AgMg2AlS4 [I-42m] / ML-r2SCAN / m_e* 0.274 m_0
Ta3RhS6 [R-3] / ML-r2SCAN / plasma energy 2.03 eV
crystalline Hf3Ta on amorphous HfSiO4 with 4.5 O/nm² between them / ML-r2SCAN (remark: a learned potential made the glass; this method failed a lab check) / metal gate effective work function 3.95 eV
Al₂SiO₂N₂ [P4₁22], Br_O defect, growth conditions giving the lowest defect formation energy / ML-r2SCAN with HSE06 band edges (remark: further charges may be stable) / defect formation energy at mid-gap 4.83 eV
non-crystalline Si₄As₇Te₇₁S₁₈ / ML-r2SCAN+D3 (remark: a learned potential made the glass) / per-atom formation energy 0.04 eV atom⁻¹
non-crystalline 22.7Y₂O₃·33.1TiO₂·28.2HfO₂·16SiO₂ / ML-r2SCAN with HSE06's shift (remark: a learned potential made the glass; this method failed a lab check) / predicted optical band gap (Tauc) 4.50 eV
non-crystalline 66.7Nb₂O₅·33.3HfO₂ / ML-r2SCAN with HSE06's shift (remark: a learned potential made the glass; this method failed a lab check) / predicted optical band gap (Tauc) 4.21 eV
cubic ScF₃(100) on top of TiO₂(100) [P4₂/mnm] / ML-r2SCAN+rVV10 with HSE06 band edges / valence band offset E_v(film) − E_v(substrate) -2.86 eV